Compound, Space group, System, Method, Remark, Result
Sr2Al6O11, Pnnm, interstitial Li, "an ML model of the study of a defect (r2SCAN, against HSE06's band edges)", further charges may be stable, defect formation energy at mid-gap under the most favorable growth conditions -0.56 eV
Ra2Ga6O11, Pnnm, "interstitial Ga, in the growth that favours it most", ML-r2SCAN with HSE06 band edges, further charges may be stable, defect formation enthalpy with the Fermi energy at midgap 0.74 eV
Ge1 Mg1 N2, "Pna2₁, No. 33", "Al(Ge) center, at the chemical potential limit most favorable to the defect", ML-r2SCAN with HSE06 band edges, further charges may be stable, defect formation enthalpy with the Fermi energy at midgap 0.77 eV
ZnSnP2, I-42d, "C on P's site, in the growth that favours it most", ML-r2SCAN with HSE06 band edges, further charges may be stable, defect formation enthalpy with the Fermi energy at midgap 2.25 eV
Al1 Cu1 O2, "R3̄m, No. 166", "vanadium atom occupying a Cu lattice site, at the chemical potential limit most favorable to the defect", ML-r2SCAN with HSE06 band edges, further charges may be stable, defect formation enthalpy with the Fermi energy at midgap 4.36 eV
Ag4 Ge2 S1 Se1 Te4, "P2₁, No. 4", "Sr(Ag) center, at the chemical potential limit most favorable to the defect", ML-r2SCAN+rVV10 with HSE06 band edges, further charges may be stable, defect formation enthalpy with the Fermi energy at midgap 1.43 eV
Cd3O2S, Cc, "H on O's site, in the growth that favours it most", ML-r2SCAN+rVV10 with HSE06 band edges, further charges may be stable, defect formation enthalpy with the Fermi energy at midgap -0.11 eV
NiZrWN4, Cmcm, "W on N's site, in the growth that favours it most", ML-r2SCAN with HSE06 band edges, further charges may be stable, defect formation enthalpy with the Fermi energy at midgap 5.93 eV